interface between crystalline Y and a-Al$_2$O$_3$, with 7 O/nm² at the interface | ML-r2SCAN (remark: a learned potential made the glass; this method failed a lab check) | effective work function 3.11 eV